Machine-learning estimates, not calculations

According to estimated HSE06, a complex of sulfur replacing an oxygen atom and a carbon interstitial in monoclinic HfO2 has a binding energy associated with S_O(0) + C_i(+4) → S_O–C_i(+4) of 0.97 eV.
According to ML-HSE06, interstitially diffusing F in charge state +1 in 3C-SiC has a hopping barrier for long-range diffusion of 2.79 eV.